Q: What does ML-DFT-HSE06 give for B₂₂H₁₂I₂O₂S in P-1?
A: The predicted E_gap is 3.8 eV.

Task: estimate the ML-DFT-HSE06 result for RhCuSe₄ in P2/m.
Answer: predicted E_gap 0.0 eV

Q: What does ML-DFT-HSE06 give for UAg₂CeO₂Se₂ in P4mm?
A: The predicted E_gap is 0.9 eV.

Task: estimate the ML-DFT-HSE06 result for Mg2CdGe5P2Te2 in P-4m2.
Answer: predicted E_gap 0.4 eV

Task: estimate the ML-DFT-HSE06 result for NaLuTeS in P-3.
Answer: predicted E_gap 2.2 eV

Task: estimate the ML-DFT-HSE06 result for Sm3NbO4F6 in P63/m (remark: 4f levels left out).
Answer: predicted E_gap 5.6 eV

Q: What does ML-G0W0 with spin-orbit coupling give for Mg₃BWN₅ in Pmn2₁?
A: The predicted E_gap is 4.3 eV.

Task: estimate the ML-DFT-HSE06 result for Li6Gd2UN6 in P-31m.
Answer: predicted E_gap 2.5 eV